Q: What does ML-DFT-r2SCAN give for Mn₂GaSe₄ (manganese gallium selenide) (space group #227)?
A: The atomic volume is 22 Å^3/atom.

Q: What does ML-DFT-r2SCAN give for La9Ti3Fe4Cu12Ge10 (space group C2/m)?
A: The C_abs/V of a small sphere in water (700–1350 nm) is 4.9 μm²/μm³.

Task: estimate the ML-r²SCAN+rVV10 with HSE06 band edges result for a H-on-S substitution in PdGeS₃ (space group #12) (remark: further charges may be stable).
Answer: acceptor level (0/-) below Ec 0.7 eV

Task: estimate the ML-r²SCAN+rVV10 with HSE06 band edges result for a S self-interstitial in AgZnGaS₃ (silver zinc gallium sulfide) (space group #21) (defect formation energy minimized over growth conditions) (remark: further charges may be stable).
Answer: defect formation energy of the +2 charge state for EF at the valence band edge 1.4 eV

Q: What does ML-DFT-r2SCAN give for ZnSiO3 (space group Pnma)?
A: The incompressibility K is 247 GPa.

Q: What does ML-DFT-r2SCAN give for TlPrTe₄ (thallium praseodymium telluride) (space group #125) (remark: 4f levels left out)?
A: The estimated direct gap Eg^dir is 1.1 eV.

Q: What does ML-DFT-r2SCAN give for Sr3La2Mg4Ag6Bi3Rh4 (space group P-1)?
A: The absorptive part of the interband relative permittivity at 0.75 eV is 37.

Q: What does ML-r²SCAN+rVV10 give for Ba3SrSc12Se16 (space group R3m)?
A: The cohesion energy is 5.2 eV/atom.

Task: estimate the ML-r²SCAN shifted to the HSE06 gap result for Ba₂AgCuF₆ (barium silver copper fluoride) (space group #139).
Answer: static electronic birefringence 0.027

Task: estimate the ML-DFT-r2SCAN result for TaBe₆P₄ (tantalum beryllium phosphide) (space group #187).
Answer: incompressibility K 118 GPa

Q: What does ML-DFT-r2SCAN give for NiZrO3 (space group R3c) (at 300 K)?
A: The percentage contribution of four-phonon processes to the scattering of heat-carrying phonons is 3.6.

Task: estimate the ML-DFT-r2SCAN result for ReCrNi₂ intermetallic (space group #12).
Answer: maximum atomic magnetic moment μ_max 2.3 μB